This document contains no calculations or measurements, only machine-learned estimates of what each named method would give. Some random noise has been added.

Method: estimated HSE; property: binding energy (> 0 is attractive) for neutral pair from neutral constituents; structure: the calcium–nickel complex (Ca_Ce–Ni_i) in ceria (CeO2) (Fm-3m); value: about 4.22 eV.
Note that the estimated r2SCAN+rVV10 work of separation after relaxation for the Nb(110)/Ti2N(111) (anti-rutile type) interface after the addition of 13.2 carbon atoms per square nanometre (remark: this method has passed no lab check, and failed one on pairs that react) is about 3.08 J/m^2.
Using estimated HSE, we find that the complex binding energy for neutral pair from neutral constituents (energy released on pairing) for an yttrium–nitrogen defect pair (Y_Ti–N_O) in anatase titanium(IV) oxide is -0.18 eV.
With exchange and correlation described by estimated r²SCAN, the segregation energy for the F_i defect at an interface site in the Ti (hcp)/Si(110) stack (remark: an idealized interface) is -1.44 eV.
Within estimated r²SCAN, the work of separation for Bi(0001) deposited over 9.7e14 atoms/cm² of chlorine on B-ended W2B(001) (CuAl2 type) (remark: not checked against measurements) comes to about 0.1 J/m^2.
Within the estimated r²SCAN approximation, the segregation energy (minimum dopant energy over interface sites minus its energy within the semiconductor) for the gold interstitial at the boundary between SiGe(100) and a film of amorphous Al0.9Mg0.1O1.45 (remark: an idealized interface; a learned potential made the glass) takes the value -2.3 eV.
Entry for a pair made of Re at a substitutional site and Li at a substitutional site in Ge (germanium): estimated HSE binding energy (positive if they attract) (between neutral defects) = about 1.5 eV.
For vanadium in an interstitial position adjacent to Ni in an interstitial position in rhombohedral LAO (R-3c), estimated HSE gives the Eb (neutral defects, isolated defects minus complex) as 0.5 eV.
Based on estimated HSE, the association energy (> 0 is attractive) for neutral defects for an O-for-S substitution complexed with a Ca-for-Mo substitution (OS–CaMo) in 2H-MoS2 (No. 194) is estimated at 0.7 eV.
Note on the Ag(111)/Ti5Si3(10-10) (Mn5Si3 type) interface with boron at an areal density of 12.5 nm^-2 (remark: this method has passed no lab check, and failed one on pairs that react): relaxed separation energy per unit area with estimated r2SCAN+rVV10 is 2.0 J/m^2.
According to estimated r²SCAN, the relaxed separation work for the interface between Mg(0001) and TiB(101) (FeB type) containing 2.6 atoms/nm² of sulfur (remark: not checked against measurements) equals about 1.83 J/m^2.
According to estimated HSE, the E_bind for neutral defects (energy released on pairing) for a complex of a Ti vacancy and a Na interstitial in tetragonal strontium titanate (I4/mcm, #140) equals 6.2 eV.
The binding energy (neutral pair relative to its separate neutral parts, positive if bound) obtained with estimated HSE for a defect pair in ML MoSe2 with an extra ruthenium atom on the monolayer next to one bromine atom in place of a host Se atom is 2.4 eV.
The entry for the antimony–zirconium complex (Sb_O–Zr_Zn) in wurtzite ZnO records the estimated HSE binding energy E_b (energy cost of separating the pair) for neutral defects as 0.80 eV.
